Machine-learning estimates, not calculations

estimated HSE06 predicts that F on O's site next to interstitial N in HfO2 (Pca21) has a pair binding energy at total charge +3 of -0.16 eV.
ML-estimated HSE06 predicts that Hf_i with charge +4 in ZnS (zinc-blende) has an activation energy for migration of 1.79 eV.
surrogate HSE06 gives a nearest-neighbor pair of S at an O site and an In_Mg substitution in MgO (Fm-3m) (remark: shallow levels aren't counted) a thermodynamic 0/-1 level above the valence band of 6.29 eV.
ML-estimated HSE06 gives the Mn-on-Al substitution next to an empty Al lattice site in wurtzite AlN (P63mc) an association energy for Mn_Al(-1) + v_Al(-3) → Mn_Al–v_Al(-4) of -1.37 eV.
ML-estimated HSE06 predicts that C_O with a neighbouring V_O, q = -2 in ZnO (wurtzite) has a rate-limiting migration barrier of 2.89 eV.
ML-estimated HSE06 gives Ga on B's site next to O on N's site in h-BN a binding energy for all-neutral constituents of 2.52 eV.
estimated HSE06 predicts that Y migration by the interstitial mechanism in TiO2 (P42/mnm) (rutile, charge +3) has a migration enthalpy of 1.41 eV.
ML-estimated HSE06 gives a germanium atom occupying an yttrium site paired with a Cl_i interstitial in bixbyite Y2O3 (remark: shallow levels aren't counted) a ε(+3/+2) referenced to the valence band edge of 0.23 eV.
estimated HSE06 predicts that the nearest-neighbour configuration of the Li_i defect and the Mg_Zr substitutional defect in monoclinic ZrO2 has an equilibrium binding energy at the host's own trapped hole's level of -0.02 eV.
surrogate HSE06 predicts that interstitial H next to interstitial K in 4H-SiC (remark: shallow levels aren't counted) has a +2/0 charge-state transition energy above the VBM of 1.33 eV.
surrogate HSE06 predicts that a nearest-neighbor pair of strontium in place of one gallium atom and strontium in place of one gallium atom in zinc-blende GaAs has a binding energy of the pair in charge state 0 of 0.44 eV.
ML-predicted HSE06 gives the Na interstitial in the first coordination shell of a single O vacancy in alpha-Al2O3 (R-3c) a binding energy with the Fermi level at the valence band's top of -0.45 eV.
ML-predicted HSE06 predicts that B at an In site paired with Be in place of one Ga atom in CuAu-I ordered InGaAs2 (P-4m2) (an ordered alloy) has a complex binding energy for total charge -1 of -0.11 eV.
ML-predicted HSE06 gives In on Zr's site next to Lu on Hf's site in HfZrO4 (Pc) (an ordered alloy) (remark: shallow levels aren't counted) a transition level below conduction band (+1/0) of 5.08 eV.
ML-estimated r2SCAN predicts that the Li_Rh–V_Rh complex in Rh (fcc) has a hopping barrier for long-range diffusion of 1.47 eV.
ML-HSE06 gives Ca occupying one La site immediately neighbouring Cd occupying one Al site in rhombohedral perovskite LaAlO3 a binding energy (positive if they attract) (between neutral defects) of 0.64 eV.
ML-estimated HSE06 gives the C interstitial and Ga occupying one Ge site side by side in germanium (remark: shallow levels aren't counted) a E(0/-1) − E_VBM of 0.49 eV.
ML-estimated HSE06 predicts that Ge_int^0 in Sc2O3 (Ia-3) (bixbyite) has a migration barrier of 1.07 eV.
ML-predicted HSE06 gives the 1NN complex of one Y atom in place of a host C atom with an extra Mn atom between lattice sites in diamond (C) a binding energy in the neutral charge state of 4.59 eV.
surrogate HSE06 predicts that a nearest-neighbor pair of a F_i interstitial and a C interstitial in cubic GaP (remark: shallow levels aren't counted) has a (+1/0) level measured from the valence band maximum of 0.74 eV.
ML-HSE06 predicts that a nearest-neighbor pair of an extra, interstitial oxygen atom and lithium on the gallium site in monoclinic Ga2O3 has a binding energy when E_F lies at mid-gap of 1.12 eV.
surrogate HSE06 predicts that P on O's site next to interstitial H in bixbyite In2O3 (remark: shallow levels aren't counted) has a +2/0 ionization level above the VBM of 1.67 eV.
ML-estimated HSE06 gives B on Si's site next to Ca on Si's site in β-Si3N4 (P63/m) (remark: shallow levels aren't counted) a E(-1/-2) − E_VBM of 1.94 eV.
ML-HSE06 gives the Be vacancy as a nearest neighbour of a single Sr atom replacing Be in wurtzite BeO (P63mc) a binding energy (positive if they attract) (Sr_Be(0) + v_Be(0) → Sr_Be–v_Be(0)) of 2.34 eV.
ML-estimated r2SCAN gives the +2 state of mobile interstitial Mo in SnO2 (P42/mnm) (rutile) an activation energy for migration of 1.29 eV.
surrogate HSE06 predicts that a Ge atom occupying a Sr site next to Na on the Ti site in tetragonal SrTiO3 has a binding energy for E_F pinned at the conduction band's bottom of 0.21 eV.
ML-estimated HSE06 gives the C_In-P_In pair in zinc-blende InP a charge-neutral pair binding energy of 0.96 eV.
ML-predicted HSE06 gives interstitial Co next to interstitial Co in silicon a complex binding energy with E_F at the conduction band's bottom of 0.52 eV.
ML-estimated HSE06 gives F at a N site paired with a Li interstitial in wurtzite GaN a defect-pair binding energy for F_N(0) + Li_i(+1) → F_N–Li_i(+1) of 0.44 eV.
ML-r2SCAN predicts that the +2 state of Ru on interstitial sites in CdTe (F-43m) (zinc-blende) has a rate-limiting migration barrier of 0.96 eV.
surrogate HSE06 predicts that a V_Ge vacancy beside a W_Ge substitution in quartz-type GeO2 (remark: shallow levels aren't counted) has a transition level for +2/+1 relative to the VBM of 1.93 eV.
estimated HSE06 gives H atom at an interstitial site [-1] in ZnTe (zinc-blende) a migration barrier of 0.87 eV.